| Compound | Space group | Case | Theory | Remark | Result |
|---|---|---|---|---|---|
| Y3Co6Ga2 | Im-3m | - | ML-DFT-r2SCAN | - | G-modulus 47.0 GPa |
| Zn2SnO4 | Pnma | (100)-oriented surface | ML-DFT-r2SCAN | - | ionization potential (IP) 6.59 eV |
| VNb6Si5 | Immm | (101) surface | ML-DFT-r2SCAN | - | WF 4.09 eV |
| In0.8125Al0.1875As0.875Sb0.125/InAs heterostructure, strained to AlSb (001) | - | - | ML-HSE06 + SOC | this method failed a lab check | valence band offset (In0.8125Al0.1875As0.875Sb0.125 relative to InAs) 0.06 eV |
| Zn2SnSiP4 | Cmcm | (110)-oriented surface, from the bulk band edges | ML-r²SCAN+rVV10 | - | ionization potential (IP) 5.01 eV |
| Sr3Ac2Tl2TeS6 | P-1 | - | ML-r²SCAN and r²SCAN+rVV10 | - | total (electronic + ionic) dielectric constant 16.4 |
| La3Ni6Si2 | Im-3m | - | ML-DFT-r2SCAN | - | predicted bandgap energy 0.00 eV |
| KSiOTa | Ima2 | - | ML-DFT-r2SCAN | - | incompressibility 50.7 GPa |
| NiSO4·H2O | P-1 | at 300 K | ML-DFT-r2SCAN | - | isotopically pure κ_ph 3.5 W m⁻¹ K⁻¹ |
| PtTi16Sn15As24P8 | P1 | - | ML-DFT-r2SCAN | - | incompressibility 81 GPa |
| U2Co6Ni5Ge4 | P-4m2 | (112)-oriented surface | ML-RPBE | - | COOH adsorption energy using the revised PBE functional of Hammer, Hansen and Nørskov -1.27 eV |
| crystalline Nb3W–amorphous Al2O3 interface, with 2 interfacial O atoms per nm² | - | - | ML-DFT-r2SCAN | a learned potential made the glass | rigid work of separation 2.59 J/m2 |
| CrTi16V7O40 | P1 | - | ML-r²SCAN+U | - | formation energy -3.04 eV per atom |
| ScSbSe3 | R3m | - | ML-DFT-HSE06 | - | predicted bandgap energy 1.28 eV |
| In0.125Ga0.875As/Zn0.375Cd0.625S on In0.49Ga0.51As(110) | - | - | ML-HSE06 + SOC | this method failed a lab check | valence band offset (In0.125Ga0.875As relative to Zn0.375Cd0.625S) 1.42 eV |
| BaSe2Al3 | P6_3mc | - | ML-DFT-r2SCAN | - | plasma energy ħω_p (r2SCAN) 2.90 eV |